## La2Cu3AuSr4 in P-4m2
ML-r2SCAN meta-GGA results
imaginary part of the interband dielectric function at 1.5 eV: 16

## AlYRh4Ge4 in P4/mmm
ML-r2SCAN meta-GGA results
imaginary part of the interband dielectric function at 1.5 eV: 20

## ZnFe6CoGe2 in Pbcm
ML-r2SCAN meta-GGA results
imaginary part of the interband dielectric function at 1.5 eV: 25

## Hf7ThSi7P8S in Cmcm
ML-r2SCAN meta-GGA results
imaginary part of the interband dielectric function at 1.5 eV: 17

## Sr3Ca3ZnCo in Cm
ML-r2SCAN+rVV10 results
imaginary part of the interband dielectric function at 1.5 eV: 14

## CoPd5Bi in P4/mmm
ML-r2SCAN meta-GGA results
imaginary part of the interband dielectric function at 1.5 eV: 37

## CoNi2Ir in P4/mmm
ML-r2SCAN meta-GGA results
imaginary part of the interband dielectric function at 1.5 eV: 38

## Ca6V9O5 in Amm2
ML-r2SCAN meta-GGA results
imaginary part of the interband dielectric function at 1.5 eV: 15